Estimated by a model fitted to DFT

tetragonal Hf$_{2}$Ge(112) on a full-Heusler Co$_{2}$MnSn(111) substrate was studied in ML-estimated r2SCAN+rVV10, where its work of separation equals 4.29 J/m².

orthorhombic ZrPtGe(100) on a tetragonal FeNi(001) substrate was studied in ML-estimated r2SCAN+rVV10, where its work of separation equals 3.51 J/m².

cubic YZn(100) on a B1 NdSb(100) substrate was studied in ML-estimated r2SCAN+rVV10, where its work of separation equals 1.6 J/m².

Within ML-estimated r2SCAN+rVV10, cubic ZrIr$_{3}$(111) on a face-centered cubic Pd(100) substrate is found to have a work of separation of 4.35 J/m².

Within ML-estimated r2SCAN+rVV10, tetragonal Nb$_{4}$N$_{5}$(001) on a D8m W$_{5}$Si$_{3}$(100) substrate is found to have a work of separation of 2.48 J/m².

trigonal CaMg$_{2}$As$_{2}$(0001) on an orthorhombic AlGaN$_{2}$(100) [wurtzite (11-20)] substrate was studied in ML-estimated r2SCAN+rVV10, where its work of separation equals 1.55 J/m².

Within ML-estimated r2SCAN+rVV10, Im-3m Li(110) on Pnma Cd2GeAs4(001) (remark: this method failed a lab check: work of separation) is found to have a work of separation of 1.19 J/m².

Within ML-estimated r2SCAN+rVV10, face-centered cubic Al(110) on a tetragonal ZrAl$_{3}$(001) substrate is found to have a work of separation of 2.18 J/m².

PbFCl-type LaSF(001) on an orthorhombic InI(111) substrate was studied in ML-estimated r2SCAN+rVV10, where its work of separation equals 0.45 J/m².

Within ML-estimated r2SCAN+rVV10, P-6m2 LiPd(0001) on Pnma HfSi(001) is found to have a work of separation of 3.58 J/m².

Within ML-estimated r2SCAN+rVV10, hexagonal Zr(10-10) on a NaCl-type GdSb(100) substrate is found to have a work of separation of 2.61 J/m².

Within ML-estimated r2SCAN+rVV10, monoclinic Sr$_{2}$B$_{2}$O$_{5}$(001) on a cubic antiperovskite Sr$_{3}$BiN(110) substrate is found to have a work of separation of 0.9 J/m².

Within ML-estimated r2SCAN+rVV10, orthorhombic Sr$_{2}$Si(100) on a rhombohedral Ga$_{2}$O$_{3}$(10-11) substrate is found to have a work of separation of 2.13 J/m².

hexagonal Ru(10-10) on a hexagonal WS$_{2}$(0001) substrate was studied in ML-estimated r2SCAN+rVV10 (remark: this method failed a lab check: work of separation), where its work of separation equals 1.57 J/m².

Within ML-estimated r2SCAN+rVV10, Pm-3m FeRh(100) on Pnma Ba3GeO(010) (remark: this method failed a lab check: work of separation) is found to have a work of separation of 1.32 J/m².

Within ML-estimated r2SCAN+rVV10, tetragonal BaTiO$_{3}$(100) on a hexagonal LaSeF(10-10) substrate is found to have a work of separation of 0.89 J/m².

P63/mcm Zr5Al3C(10-10) on P6/mmm NdGa2(10-11) was studied in ML-estimated r2SCAN+rVV10, where its work of separation equals 2.51 J/m².

Within ML-estimated r2SCAN+rVV10, face-centered cubic Al(111) on an A-Nd$_{2}$O$_{3}$(0001) substrate (remark: this method failed a lab check: work of separation) is found to have a work of separation of 1.01 J/m².

hexagonal Nb$_{3}$S$_{4}$(11-20) on a tetragonal YB$_{4}$(110) substrate was studied in ML-estimated r2SCAN+rVV10, where its work of separation equals 1.54 J/m².

Pnma Ir2Si(100) on Pnma SrCaSi(001) was studied in ML-estimated r2SCAN+rVV10 (remark: this method failed a lab check: work of separation), where its work of separation equals 2.74 J/m².

hexagonal Pt$_{2}$B(0001) on a WC-type ZrTe(10-11) substrate was studied in ML-estimated r2SCAN+rVV10, where its work of separation equals 3.17 J/m².

Pt(001) on top of Sr-terminated SrHfO$_{3}$(010) (orthorhombic perovskite structure) was studied in ML-estimated r2SCAN+rVV10 (remark: this method failed a lab check: a work of adhesion's change between two substrates), where its work of separation equals 1.5 J/m².

Pnma NiSi(001) on P63/mmc NiSb(0001) was studied in ML-estimated r2SCAN+rVV10, where its work of separation equals 3.26 J/m².

Within ML-estimated r2SCAN+rVV10, I41/amd YVO4(100) on P21/c NdCuS2(001) is found to have a work of separation of 0.81 J/m².